# Neural-network predictions for real and hypothetical materials

Within ML-HSE06, the C_O defect in CaY2ZrO6 (R3, rhombohedral) (remark: further charges may be stable) is found to have a (0/-1) defect level above the top of the valence band of 3.4 eV. Within ML-r2SCAN, the (10-14) surface of Gd3In5O12 (R-3, rhombohedral) is found to have a surface energy σ of 1.2 J/m2. Mn3In4FeCu8O16 (P-1, triclinic) (temperature: 300 K) was studied in ML-r2SCAN, where its isotopically pure lattice thermal conductivity equals 11 W/m-K. Within ML-HSE06, BaNbSbO6 (P-31c, trigonal) is found to have an optical permittivity ε_opt of 3.5. Within ML-r2SCAN, C2H12F6N2Si (P-1) is found to have an optical permittivity ε_opt of 2.0. Within ML-r2SCAN, TbNi2B2 (I4/mmm) (remark: without LO-TO splitting) is found to have a highest optical phonon frequency at Γ of 640 cm^-1. Within ML-r2SCAN, the (11-22) surface of Ta5Si3B (P63/mcm, hexagonal) is found to have a surface energy σ of 2.4 J/m2. Within ML-r2SCAN, amorphous Si94O6 (at.%, mass density 2.376 g cm⁻³) (remark: a learned potential made the glass) is found to have a zero-frequency dielectric constant of 16. β-Ga1.5Al0.5O3/β-Ga0.75Al1.25O3 on a (−201) β-Al1.25In0.5Ga0.25O3 substrate was studied in an ML model of a dielectric-dependent hybrid+SOC (remark: this method failed a lab check), where its VBM of the first layer relative to the second layer equals 0.3 eV. 1L-PtSe2 contacted by VN (100) was studied in ML-r2SCAN+rVV10, where its unrelaxed work of separation W_sep equals 0.8 J/m2. Ca8SiNi2B7Pt14 (P6222, hexagonal) was studied in ML-PBEsol+SOC, where its intrinsic resistivity at 300 K equals 57 micro-ohm cm. a Mg3La/AlAs (001) Schottky junction was studied in ML-r2SCAN, where its specific interface energy γi equals -0.6 J/m2. Within ML-r2SCAN+rVV10, C14H26N2O10 (R-3c) is found to have a predicted energy band gap of 5.1 eV. The (0001) surface of NiCuSiAs (R-3m, rhombohedral) was studied in ML-r2SCAN, where its NH3 adsorption energy using the regularized-restored SCAN (r²SCAN) functional equals -0.6 eV. Sc on B's site in Cu2B2SeS3 (C2) was studied in ML-HSE06 (remark: further charges may be stable), where its (0/-1) defect level above the top of the valence band equals 2.3 eV. Fm-3m Rh2P(100) on F-43m AlSb(100) was studied in ML-r2SCAN+rVV10 (remark: this method failed a lab check), where its separation work equals 3.5 J/m2. Within ML-r2SCAN, amorphous Si63La37 oxynitride with 28% N (remark: a learned potential made the glass) is found to have a predicted electronic gap counting tail states of 3.4 eV. KGaGe2 (Cmcm, orthorhombic) was studied in ML-r2SCAN, where its B0 equals 43 GPa. Within ML-r2SCAN+rVV10, amorphous Mg88Zr12 oxynitride with 50% N (remark: a learned potential made the glass) is found to have a ρ of 3.2 g/cm³. The (1 0 -2) surface of Y2Se3 (P21/m, monoclinic) was studied in ML-r2SCAN, where its ionization potential equals 6.1 eV. Within ML-HSE06+SOC, Ga0.8125In0.1875Sb/In0.8125Al0.0625Ga0.125As on a (001) AlSb substrate (remark: this method failed a lab check) is found to have a CBM of the second layer relative to the first layer of -0.7 eV. The Va_Te⁰ defect in Ho2GeTe (I41/amd, tetragonal) (Te-rich chemical potentials) was studied in ML-r2SCAN+rVV10, where its formation energy equals 4.4 eV. Within ML-r2SCAN, YbScWO6 (C2/c, monoclinic) (temperature: 300 K) is found to have an isotopically pure lattice thermal conductivity of 4 W/m-K. Within ML-r2SCAN, Ti8B16H (Im-3m, cubic) is found to have a B0 of 255 GPa. Within ML-RPBE, the (001) surface of CrNi3 (Pmmn) is found to have an E_ads of OH (RPBE) of -0.3 eV. Within ML-r2SCAN+rVV10, the ferroelectric orthorhombic HfO2 (110)/AlPO4 (0001) interface (remark: this method failed a lab check) is found to have a separation work of 2.9 J/m2. Within ML-r2SCAN with HSE06 band edges, the F_O defect in SrO2 (C2/c, monoclinic) (remark: further charges may be stable) is found to have a (+1/0) defect level above the top of the valence band of 1.2 eV. Within ML-r2SCAN+rVV10 with HSE06 band edges, Fd-3m Ge(111) on P-3m1 HfS2(0001) is found to have a VBM of the film relative to the substrate of 1.3 eV. CsCaZrF7 (Cmcm, orthorhombic) was studied in ML-r2SCAN, where its rigidity modulus equals 23 GPa. Within ML-r2SCAN+rVV10, amorphous Sr49Ti31Al20 oxide (remark: a learned potential made the glass) is found to have a modulus of elasticity in tension of 71 GPa. Within ML-r2SCAN, Ag16Br3ClF12 (Cmc21, orthorhombic) (remark: without LO-TO splitting) is found to have a highest optical phonon frequency at Γ of 363 cm^-1. Within ML-r2SCAN+rVV10, BH11C11Se2O8 (P-1, triclinic) is found to have a conduction-band effective mass of 4 m_e.